Formula & Space group & Case & Functional & Remark & Result \\
\hline
tetragonal ZrPdSiP & P4/nmm & - & ML-DFT (r2SCAN) & - & L* value 76.0 \\
tetragonal NbGeGa₂ & P4/nmm & - & ML-DFT (r2SCAN) & - & reflectivity for light of wavelength 450 nm 55.9 % \\
ThPN & C2/m & - & ML-DFT (r2SCAN) & - & e⁻ polaron binding energy 41 meV \\
trigonal Lu₃Al₄Zn₃Ga₂Sn₆ & P3m1 & - & ML-DFT (r2SCAN) & - & R at the reflectance dip 61.3 % \\
monoclinic Sr₂ScF₇ & P2₁/c & - & ML-r2SCAN with spin–orbit coupling & - & magnitude of the valence-band spin splitting 0.00 meV \\
monoclinic Sr₂(CN₂)Cl₂ & C2/m & - & ML-r2SCAN+rVV10 shifted to the HSE06 gap & - & direct absorption onset at α = 10 μm⁻¹ 6.40 eV \\
tetragonal Ra₂Mn₉Br₃O₁₅ & I4₁/a & - & ML-r2SCAN+U & - & energy separation to the next valence band of the same spin 0.004 eV \\
BiSnVO5 & P-1 & (010) surface & ML-r2SCAN+U & - & predicted energy gap at the surface 1.26 eV \\
monoclinic La₂IrAg & P2₁/m & - & ML-DFT (r2SCAN) & - & B/G 3.87 \\
melt-quenched amorphous Al-doped B₂O₃ (20 cation % Al) & - & - & ML-r2SCAN with HSE06's shift & a learned potential made the glass; this method failed a lab check & index of refraction (n) for 633 nm light 1.491 \\
Sr5Re3O15Br & P63cm & - & ML-DFT (r2SCAN) & - & negative ratio of transverse to axial strain 0.305 \\
monoclinic BaCa₂(O₂)₃ & C2/c & - & an ML model of an independent-particle absorption spectrum (r2SCAN, shifted to HSE06's gap) & - & optical constant n at 589 nm 1.80 \\